Estimates for ideal, clean interfaces

Crystal & Functional & Remark & W_sep [J m-2] \\
\hline
Al(110) grown on monoclinic Ga2O3(100) & estimated r2SCAN+rVV10 & this method failed a lab check: work of separation & 1 \\
Fe(110) coating on YOF(0001) & estimated r2SCAN+rVV10 & this method failed a lab check: a work of adhesion's change between two substrates & 0.63 \\
MgS(100) grown on B(10-11) & estimated r2SCAN+rVV10 & - & 1.37 \\
YAg(110) grown on Ti3Se4(10-10) & estimated r2SCAN+rVV10 & - & 1.96 \\
V3Ge(100) grown on AlB2-type YSi2(11-20) & estimated r2SCAN+rVV10 & - & 3.02 \\
P42/mnm MoO2(001) on Pm-3n W(110) & estimated r2SCAN+rVV10 & - & 3.52 \\
GaSe(0001) (P63/mmc) grown on Ca4Bi2O(001) & estimated r2SCAN+rVV10 & - & 0.32 \\
NaTmS2(10-14) grown on SnO(001) & estimated r2SCAN+rVV10 & - & 0.5 \\
SmRh(111) grown on RuAl(111) & estimated r2SCAN+rVV10 & - & 4.28 \\
Mo(110) grown on AgGaTe2(110) & estimated r2SCAN+rVV10 & this method failed a lab check: work of separation & 2.22 \\
Al(111) coating on MgB2(10−11) & estimated r2SCAN+rVV10 & this method has passed no lab check, and failed one on pairs that react & 2.09 \\
Au(111) on In2O3(11−20) (corundum structure) & estimated r2SCAN+rVV10 & this method failed a lab check: a work of adhesion's change between two substrates & 0.98 \\
Ta(110) coating on Ta2C(01−11) & estimated r2SCAN+rVV10 & this method has passed no lab check, and failed one on pairs that react & 4.5 \\
MoSi2(101) grown on YSe(100) & estimated r2SCAN+rVV10 & - & 2.16 \\
In(110) grown on ThRh3(100) & estimated r2SCAN+rVV10 & - & 3.84 \\
ScPt(110) grown on Pt5Se4(001) & estimated r2SCAN+rVV10 & - & 2.4 \\
NdMg2(111) grown on rhombohedral Al2O3(01-12) & estimated r2SCAN+rVV10 & this method failed a lab check: work of separation & 1.7 \\
Pnma TiSi(210) on P4/mbm Hf3Ge2(110) & estimated r2SCAN+rVV10 & - & 3.15 \\
Lu(10-10) grown on MgF2(110) & estimated r2SCAN+rVV10 & this method failed a lab check: work of separation & 1.1 \\
V3B2(110) grown on MoSi2(101) & estimated r2SCAN+rVV10 & - & 4.49 \\
Cu6Sn5(001) grown on Pd4Se(110) & estimated r2SCAN+rVV10 & - & 3.2 \\
InGaAs2(001) [zincblende (100)] grown on CaMg2As2(10-11) & estimated r2SCAN+rVV10 & - & 0.8 \\
Fm-3m LaBi(100) on P42/nmc HgI2(001) & estimated r2SCAN+rVV10 & this method failed a lab check: work of separation & 0.61 \\
FeNi3(110) grown on Ti4O5(101) & estimated r2SCAN+rVV10 & - & 4.12 \\